{"compound": "HfO2 covered by Co3Ga", "method": "ML-r2SCAN", "remark": "a learned potential made the glass", "unrelaxed work of separation [J/m²]": 1.30}